ML estimates (not first-principles results):

We ran ML-r2SCAN on a learned potential's paths on vacancy-mediated O self-diffusion in PaGe$_8$PdO$_9$ (Cm) (path: the easiest) and found that its migration energy barrier is 0.8 eV.